Neural-network predictions for possibly hypothetical materials

At the ML-r2SCAN+rVV10 level, tetragonal BaCa2Se5Sn in P4, #75 shows an effective mass (holes) of 1.00 m0.
At the ML-r2SCAN with HSE06 band edges level, Pt2Ga3 in contact with aluminum arsenide (110) (remark: this method failed a lab check) shows a Φ_Bn of 1.02 eV.
At the ML-r2SCAN meta-GGA level, La3Y28MgZnIn6 in P-62m shows a modulus of elasticity in shear of 27.2 GPa.
At the ML-r2SCAN+rVV10 level, a single Pt ↔ Mn site swap in hexagonal BaMnPt in P-6m2, #187 (charge: 0) shows an energy required to interchange two atoms on nearby lattice sites of 1.02 eV.